Properties predicted by machine learning for possibly hypothetical materials.

formula & theory & remark & work of separation (WoS) [J/m2] \\
\hline
LiF(001) (rock salt type)–Rh(001) interface & ML-r2SCAN+rVV10 & this method failed a lab check & 0.5 \\
Au(111) on PtSi(011) (MnP structure) & ML-r2SCAN+rVV10 & this method failed a lab check & 2.3 \\
Y$_{2}$SiO$_{5}$(001) (X2 oxyorthosilicate type)–Y(0001) interface & ML-r2SCAN+rVV10 & this method failed a lab check & 1.6 \\
ZnF$_{2}$(100) (rutile type)–Fe(110) interface & ML-r2SCAN+rVV10 & this method failed a lab check & 1.3 \\
Zr-terminated ZrB$_{2}$(0001) (aluminium diboride type)–Nb(110) interface & ML-r2SCAN+rVV10 & this method failed a lab check & 4.3 \\
Sr(111) on Ti-ended Ti5Si3(0001) (Mn5Si3 structure) & ML-r2SCAN+rVV10 & this method failed a lab check & 1.6 \\
Al-terminated AlB$_{2}$(10$\bar{1}$4) (aluminium diboride type)–Ce(001) interface & ML-r2SCAN+rVV10 & this method failed a lab check & 2.8 \\
HfC(110) (rock salt type)–Cu(111) interface & ML-r2SCAN+rVV10 & this method failed a lab check & 3.7 \\
KTaO$_{3}$(110) (cubic perovskite type)–Ag(001) interface & ML-r2SCAN+rVV10 & this method failed a lab check & 0.6 \\
BaF$_{2}$(111) (fluorite type)–Cd(0001) interface & ML-r2SCAN+rVV10 & this method failed a lab check & 0.4 \\
C(0001) (graphite structure)–Ir(001) interface & ML-r2SCAN+rVV10 & this method failed a lab check & 0.6 \\
La$_{2}$SiO$_{5}$($\bar{1}$01) (X1 oxyorthosilicate type)–Pb(111) interface & ML-r2SCAN+rVV10 & this method failed a lab check & 0.5 \\
Pd(001) on YVO4(110) (zircon structure) & ML-r2SCAN+rVV10 & this method failed a lab check & 1.0 \\
Nb$_{2}$C(01$\bar{1}$1) (anti-CdI2 type)–Ru(0001) interface & ML-r2SCAN+rVV10 & this method failed a lab check & 4.7 \\
Mg(0001) on Ta-ended Ta2N(0001) (ε-Fe2N structure) & ML-r2SCAN+rVV10 & this method failed a lab check & 3.0 \\
TiN(001) on SrSnO3(001) (orthorhombic perovskite structure) & ML-r2SCAN+rVV10 & this method failed a lab check & 2.0 \\
ReO$_{3}$(110) (rhenium trioxide type)–Nb(110) interface & ML-r2SCAN+rVV10 & this method failed a lab check & 4.0 \\
SrO(001) (rock salt type)–Sn(100) interface & ML-r2SCAN+rVV10 & this method failed a lab check & 0.7 \\
C-terminated MoC(0001) (tungsten carbide type)–Ni(111) interface & ML-r2SCAN+rVV10 & this method failed a lab check & 5.9 \\
Al(111) on Mo2N(001) (anti-anatase structure) & ML-r2SCAN+rVV10 & this method failed a lab check & 2.8 \\
Os(0001) on MgSiN2(100) (β-NaFeO2 structure) & ML-r2SCAN+rVV10 & this method failed a lab check & 2.5 \\
BaF$_{2}$(111) (fluorite type)–Co(0001) interface & ML-r2SCAN+rVV10 & this method failed a lab check & 0.5 \\
Mo$_{2}$C(111) (ζ-Fe2N type)–Pt$_{3}$Sn(111) interface & ML-r2SCAN+rVV10 & this method failed a lab check & 3.5 \\
Ti$_{5}$Si$_{3}$(10$\bar{1}$0) (Mn5Si3 type)–NiAl(110) interface & ML-r2SCAN+rVV10 & this method failed a lab check & 3.3 \\